Learned estimates of DFT results for known or invented materials (not simulated directly)

Cs3Rb2Ca4Pb2Cl25 (No. 65); ML-r2SCAN+rVV10; formation energy: -1.91 eV per atom
Ca3Ni3As2P4O21 (P21/c); ML-r2SCAN+U; mean electron effective mass: 8.6 electron masses
CaF2(110) with a SrF2(111) overlayer; ML-r2SCAN+rVV10 with HSE06 band edges; valence offset (film less substrate): 0.05 eV
Sr2Ge2S5 (P21/c); ML-r2SCAN+D4; shear modulus: 22.0 GPa
Ca6Mn2Re2Rh21 (No. 66), (150) surface; ML-r2SCAN; work function: 3.75 eV
Pt3CTe (Pc); ML-LDA; shear modulus: 49 GPa
LaOCl (No. 129), (001) surface; ML-r2SCAN+rVV10; ionization potential: 7.54 eV
Ca2AgIr3 (P63/mmc); ML-r2SCAN; bulk modulus: 143 GPa
Sc2Se2S (No. 12), Zn_i defect; an ML model of the study of a defect (r2SCAN, against HSE06's band edges) (remark: further charges may be stable); defect's formation energy in mid-gap, under the growth that favours it: -0.19 eV
NaPbB5O9 (No. 14), Sc_Pb defect; ML-r2SCAN with HSE06 band edges (remark: further charges may be stable); transition level above valence band (+1/0): 4.28 eV
CsCdBr3 (No. 221); ML-r2SCANh; static dielectric constant: 11.2
P4/mmm TiAl(110) on P3221 SiO2(10-11), fit 2; ML-r2SCAN+rVV10 (remark: this method failed a lab check); work of separation: 2.41 J/m²
IrCuSi (No. 43), (110) surface; ML-RPBE; adsorption energy of O by RPBE: 0.25 eV
GaAsSb (75% Sb)/In0.625Ga0.375As0.5P0.5 heterojunction on a (110) AlP substrate; ML-HSE06 + spin-orbit coupling (remark: this method failed a lab check); hole barrier from the first layer into the second: 0.98 eV
CsTlZnSiTe4 (No. 15), (130) surface; ML-r2SCAN; ionization potential: 4.63 eV
melt-quenched amorphous SiMgON (25.6 at.% Si, 18.6 at.% Mg, 27.9 at.% O and 27.9 at.% N); ML-r2SCAN+rVV10 (remark: a learned potential made the glass); Young's modulus: 154 GPa
Li5Zr3Zn3Ge3N4 (No. 1); ML-r2SCAN; formation energy: -0.85 eV per atom
NaBaP (No. 189); ML-r2SCAN; bulk modulus: 36.3 GPa
β-Al0.25In0.5Ga1.25O3/β-Al0.75In0.25GaO3 on β-Al1.5In0.25Ga0.25O3(001); an ML model of a dielectric-dependent hybrid + spin-orbit coupling (remark: this method failed a lab check); electron barrier from the first layer into the second: 0.69 eV
SrSO4 (Cmcm); ML-r2SCAN; mean lattice thermal conductivity with one isotope of each element at 300 K by the Boltzmann equation in r2SCAN: 3.11 W/(m K)
NaTl2YCl6 (Cm), (31-2) surface; ML-r2SCAN; surface energy: 0.18 J/m²
ZrNb2Fe4Co (No. 160), (11-20) surface; ML-r2SCAN; work function: 4.11 eV
SnP2O7 (Pa-3), P and Sn on each other's sites, charge: 0; ML-r2SCAN; energy to exchange two nearby atoms: 3.40 eV
Hf3Rh2Zn2P4 (No. 6); ML-r2SCAN; plasma frequency: 2.77 eV
ordered Mg0.5Zn0.5Se (No. 31), V_Mg defect; ML-HSE06 (remark: further charges may be stable); transition level above valence band (0/-1): 1.02 eV
melt-quenched amorphous silicon niobium titanium oxide (Nb/(Si+Nb+Ti) = 0.28, Ti/(Si+Nb+Ti) = 0.06); ML-r2SCAN+rVV10 (remark: a learned potential made the glass); Young's modulus: 60 GPa
Ba0.5Pb0.5Zr0.5Ti0.5O3/PbSnO3 on PrScO3(001); an ML model of a dielectric-dependent hybrid + spin-orbit coupling (remark: this method failed a lab check); electron barrier from the first layer into the second: -0.50 eV
crystalline Ag3Fe on amorphous Al2O3 with 4.5 O/nm² between them; ML-r2SCAN (remark: a learned potential made the glass; this method failed a lab check); effective work function: 5.66 eV
Sc6Rh5Al7 (P63/mcm), Sc migration by the interstitial mechanism, path: the easiest; ML-r2SCAN on a learned potential's paths; migration barrier: 0.86 eV
Mn3Al on top of amorphous SiO2; ML-r2SCAN (remark: a learned potential made the glass); unrelaxed work of separation: 0.84 J/m²
ScGa2 on c-BN(001); ML-r2SCAN with HSE06 band edges (remark: this method failed a lab check); electron barrier: 3.09 eV
high-temperature BaSiO3, C_Si defect; an ML model of the study of a defect (r2SCAN, against HSE06's band edges) (remark: further charges may be stable); defect's formation energy in mid-gap, under the growth that favours it: 2.21 eV